Rough figures, taken from calculations and perturbed at random.

For a La-on-Hf substitution complexed with a Sr-on-Hf substitution in ordered Hf0.5Zr0.5O2 (Pc, no. 7, long-range-ordered alloy) (remark: the host may rearrange around La_Hf–Sr_Hf(+2); the host may rearrange around La_Hf(+2); the host may rearrange around Sr_Hf(+2)), we find the approximate HSE06 binding energy of the complex (Fermi level at the host's own trapped hole's level, positive = bound) to be about -0.37 eV.
For the E_c − ε(−2/−3) for an Al-on-Hf substitution complexed with a vacant O site in monoclinic hafnium(IV) oxide (P2_1/c, no. 14) (remark: at or just beyond a band edge in HSE06), the approximate PBE0 value is 0.06 eV.
The approximate HSE06 binding energy of the complex (Fermi level at the host's own trapped hole's level, positive = bound) for Sn on Hf's site next to a vacancy of Hf in monoclinic HfO2 (P21/c) (remark: the host may rearrange around Sn_Hf–v_Hf(0); Sn_Hf–v_Hf can rearrange into a lower defect; v_Hf(+1) can rearrange into a lower defect; the host may rearrange around v_Hf(+1); a lower state of v_Hf(+1) may be missing) is -1.61 eV.
With approximate r2SCAN (VASP, unrelaxed), the segregation energy with respect to a bulk site for As for Si in the film (site 8, with 9 Ti as neighbours) at a contact of amorphous Ti0.62(Si,Ge)0.38 on Si0.5Ge0.5, sample 2 is -1.4 eV.
Method: approximate r²SCAN; property: solute segregation energy at the strongest trapping site; structure: the Ir(H) alloy at 550 K; value: -1.16 eV.
The predicted migration barrier in all three dimensions for diffusion of Ta-site Zr via Ta vacancies in bcc elemental tantalum (Im-3m, no. 229), using approximate r²SCAN, is 0.87 eV.
The value we adopt for the approximate r²SCAN segregation energy from bulk Si0.75Ge0.25 of interstitial copper at the interface of silicon grown on (001)-oriented Si0.75Ge0.25 (areal density 1.66 × 10¹⁴ cm⁻²) (remark: the alloy is an ordered stand-in) is -0.12 eV.
In the approximate r2SCAN+rVV10 with HSE06 band edges description of a bilayer with WSTe on top of HfSe2 (remark: unreliable, as it has next to no gap; this method failed a lab check: barrier for holes), the valence band step from WSTe to HfSe2 is -0.7 eV.
The value we adopt for the approximate r2SCAN (VASP, relaxed) shift in the Schottky barrier for electrons of As for Si in plane 5 (site 1, with 2 Ge and 2 Si as neighbours) at a contact of amorphous Ti0.50(Si,Ge)0.50 on Si0.5Ge0.5, sample 2 is -0.7 eV.
Within approximate r2SCAN+rVV10 with HSE06 band edges, the conduction band step from GeSb2Te4 to Zr2N2S for Zr2N2S(0001) (P6_3/mmc) on GeSb2Te4(0001) (R-3m) comes to 0.32 eV.
The approximate r2SCAN+rVV10 with HSE06 band edges value of the electron barrier height for Rh(111) bonded to spinel-type ZnGa2O4(001) is about 1.39 eV.
The transfer energy from bulk Si to bulk Ge obtained with approximate HSE06 for bismuth substituted for germanium or silicon at the interface of Ge grown on Si(111) (areal density 1.95 × 10¹⁴ cm⁻²) is about 0.3 eV.
The approximate HSE06 value of the segregation energy from bulk Si0.5Ge0.5 for substitutional Te on Ge or Si sites at the Si0.5Ge0.5/Ge(001) interface (areal density 1.55 × 10¹⁴ cm⁻²) (remark: the alloy is an ordered stand-in) is about 0.14 eV.
Q: What is the approximate HSE06 impurity energy in bulk Si0.5Ge0.5 relative to bulk silicon for P in place of Ge or Si at the interface of Si0.5Ge0.5 on Si(110) (1.19×10¹⁴ per cm²) (remark: the alloy is an ordered stand-in)? A: about 0.05 eV.
Going by approximate r2SCAN+rVV10 with HSE06 band edges, the conduction band step from MoTe2 to WSSe for a bilayer with WSSe on top of MoTe2 should be about 0.4 eV.
